Within ML-DFT (r2SCAN), the (110) surface plane of yttrium tantalum carbide (Y<sub>3</sub>Ta<sub>15</sub>C<sub>19</sub>) (Immm, orthorhombic) is found to have a surface energy of 1.48 J/m².
the β-Ga<sub>2</sub>O<sub>3</sub>/β-Al<sub>0.75</sub>In<sub>0.5</sub>Ga<sub>0.75</sub>O<sub>3</sub> interface, coherently strained to (−201)-oriented β-Al<sub>0.75</sub>Ga<sub>1.25</sub>O<sub>3</sub> was studied in an ML model of a dielectric-dependent hybrid with spin–orbit coupling (remark: this method failed a lab check), where its conduction band lineup (β-Al<sub>0.75</sub>In<sub>0.5</sub>Ga<sub>0.75</sub>O<sub>3</sub> measured from β-Ga<sub>2</sub>O<sub>3</sub>) equals 0.13 eV.
The (10-10) surface plane of barium lanthanum silver oxide (Ba<sub>3</sub>La<sub>2</sub>Ag<sub>3</sub>O<sub>8</sub>) (P-6m2, hexagonal) was studied in an ML model of the study of adsorption in HSE06 (starting from r²SCAN+rVV10's structures), where its DFT-HSE06 adsorption energy of atomic sulfur equals -0.11 eV.
bismuth niobate (Pbcn, orthorhombic) was studied in ML-r²SCANh (remark: without LO-TO splitting), where its highest Γ-point phonon frequency equals 848 1/cm.